These calculated values have been blurred a little, so none is exact

Calculations on N on O's site next to N on O's site in rutile GeO2 (space group P42/mnm) with approximate HSE06 yield a (+2/0) level's depth below the conduction band minimum of 1.46 eV.
With approximate HSE06, we obtain for Y_{Al}-Cl_{O} in alpha-aluminum oxide a (+2/+1) level relative to the valence band maximum of 0.49 eV.
Calculations on O_{i}-Hf_{Si} in β-silicon nitride (space group P63/m, No. 176) with approximate HSE06 (remark: the host may rearrange around O_i(-2)) yield a complex binding energy (energy released on pairing) for Hf_{Si}^0 + O_{i}^-2 → (Hf_{Si}-O_{i})^-2 of 0.85 eV.
With approximate HSE06, we obtain for O_{i}-Mg_{Zn} in monoclinic IGZO (space group P2/m, No. 10) (ordered alloy) a (0/−2) level relative to the valence band maximum of 2.51 eV.
Calculations on F on O's site next to Ga on Zr's site in monoclinic ZrO2 (space group P21/c) with approximate HSE06 yield a complex binding energy (energy released on pairing) for neutral pair from neutral constituents of 5.37 eV.
With approximate HSE06, we obtain for V_{Mo}-C_{S} in 2H-molybdenum disulphide (remark: C_S–v_Mo can rearrange into a lower defect) a complex binding energy (energy released on pairing) for C_{S}^0 + V_{Mo}^-1 → (C_{S}-V_{Mo})^-1 of 1.84 eV.
With approximate HSE06, we obtain for Sr_{Hf}-Al_{Hf} in polar orthorhombic hafnia (space group Pca21, No. 29) a complex binding energy (energy released on pairing) for E_F at midgap of 0.06 eV.
Calculations on Al on Zr's site next to C on O's site in HfZrO4 (space group Pc) (an ordered alloy) with approximate HSE06 yield a complex binding energy (energy released on pairing) for Al_{Zr}^-1 + C_{O}^+1 → (Al_{Zr}-C_{O})^0 of 1.44 eV.
With approximate r2SCAN, we obtain for Si-vacancy-assisted migration of Si-site C in diamond-cubic silicon (net charge 0, unpaired electrons: 2) (remark: If the spin changes on the way, to 0 unpaired electrons, the barrier in r2SCAN could be as low as 2.46 eV; If the spin changes on the way, to 0 unpaired electrons, the barrier in HSE06 could be as low as 2.37 eV) a 3D migration energy barrier E_m of 2.71 eV.
Calculations on F_{i}-S_{O} in quartz (silicon dioxide) (space group P3221, No. 154) with approximate HSE06 yield a (+1/0) level relative to the valence band maximum of 2.34 eV.
With approximate HSE06, we obtain for La_{Hf}-La_{Hf} in zircon-type hafnium orthosilicate a complex binding energy (energy released on pairing) for E_F at midgap of -0.25 eV.
With approximate r2SCAN, we obtain for Au-vacancy-assisted migration of Au-site Mn in fcc gold a 3D migration energy barrier E_m of 0.53 eV.
With approximate r2SCAN, we obtain for Cl_{i} diffusion in rock-salt magnesia (singly negative) a 3D migration energy barrier E_m of 1.08 eV.
With approximate r2SCAN, we obtain for Fe_{i} diffusion in bulk 2H-tungsten disulphide (net charge 0, unpaired electrons: 2) a migration barrier in the (0 0 1) plane of 0.38 eV.
With approximate r2SCAN, we obtain for Ga-vacancy-assisted migration of Ga-site Zn in zinc-blende gallium(III) phosphide (net charge -4) (remark: The guest and the vacancy have formal charges of one sign, so they may repel, and be kept together only by the definition) a 3D migration energy barrier E_m of 2.2 eV.
Calculations on Zr_{In}-Sn_{In} in cubic indium(III) oxide with approximate HSE06 yield a complex binding energy (energy released on pairing) for E_F at the CBM of -0.46 eV.